Formula & Theory & Remark & Valence offset (film less substrate) [eV] \\
\hline
cubic ZnS(110)/La$_2$O$_2$S(0001) junction & ML-r²SCAN+rVV10 with HSE06 band edges & - & 0.4 \\
C2/m NiPS3(001) on Fm-3m Mg2Sn(111) & ML-r²SCAN+rVV10 with HSE06 band edges & - & -2.2 \\
trigonal SiO$_2$(10$\bar{1}$0)/SrCl$_2$(111) junction & ML-r²SCAN+rVV10 with HSE06 band edges & - & -1.1 \\
P-3m1 MgBr2(0001) on Fd-3m MgAl2O4(111), fit 2 & ML-r²SCAN+rVV10 with HSE06 band edges & - & -2.6 \\
I4/mcm AgAuF4(110) on P-43m Cu3VSe4(110), fit 2 & ML-r²SCAN+rVV10 with HSE06 band edges & - & -1.3 \\
P-3m1 La2O3(0001) on C2/c MgGeO3(11-1) & ML-r²SCAN+rVV10 with HSE06 band edges & - & 0.9 \\
Y$_2$Ge$_2$O$_7$(001)/GaP(110) junction & ML-r²SCAN+rVV10 with HSE06 band edges & - & -3.2 \\
BaSb$_2$O$_6$(11$\bar{2}$0)/Pb$_2$ZrTiO$_6$(110) [perovskite (100)] junction & ML-r²SCAN+rVV10 with HSE06 band edges & - & -1.8 \\
K$_2$Te(111)/ZnCN$_2$(100) junction & ML-r²SCAN+rVV10 with HSE06 band edges & - & 1.5 \\
K$_2$Te(111)/SnSe$_2$(0001) junction & ML-r²SCAN+rVV10 with HSE06 band edges & - & 0.8 \\
Sr$_2$TiO$_4$(110)/CuBS$_2$(101) junction & ML-r²SCAN+rVV10 with HSE06 band edges & - & -1.9 \\
P42/nmc HfO2(001) on R-3m Bi2Te2Se(0001) & ML-r²SCAN+rVV10 with HSE06 band edges & - & -3.4 \\
C2/m Zn2V2O7(021) on P63/mmc YCuO2(11-20) & ML-r²SCAN+rVV10 with HSE06 band edges & - & -2.1 \\
ZrGeO$_4$(001)/BaAgP(10$\bar{1}$0) junction & ML-r²SCAN+rVV10 with HSE06 band edges & - & -4.8 \\
RbN$_3$(112)/ZnTe(100) junction, fit 2 & ML-r²SCAN+rVV10 with HSE06 band edges & - & -2.2 \\
R-3m CuAlO2(01-12) on Immm Rb2PtS2(001) & ML-r²SCAN+rVV10 with HSE06 band edges & - & -2.5 \\
Ca$_2$SnO$_4$(010)/BiS$_2$(10$\bar{1}$) junction & ML-r²SCAN+rVV10 with HSE06 band edges & - & -2.1 \\
PtAs$_2$(110)/TeO$_2$(100) junction, fit 3 & ML-r²SCAN+rVV10 with HSE06 band edges & - & 1.8 \\
Li$_2$CN$_2$(101)/LaBr$_3$(10$\bar{1}$0) junction & ML-r²SCAN+rVV10 with HSE06 band edges & - & 2.2 \\
ZnGeN$_2$(010)/RbHoO$_2$(10$\bar{1}$4) junction & ML-r²SCAN+rVV10 with HSE06 band edges & 4f levels left out & 1.1 \\
MgAl$_2$C$_2$(10$\bar{1}$1)/LiI(110) junction, fit 4 & ML-r²SCAN+rVV10 with HSE06 band edges & - & 2.0 \\
GdGaO$_3$(110)/Y$_3$TaO$_7$(110) junction & ML-r²SCAN+rVV10 with HSE06 band edges & 4f levels left out & -0.6 \\
CsHgF$_3$(100)/Na$_2$Se(110) junction & ML-r²SCAN+rVV10 with HSE06 band edges & - & -1.4 \\
BiOCl(001)/Li$_3$TaO$_4$(001) junction & ML-r²SCAN+rVV10 with HSE06 band edges & - & -0.7 \\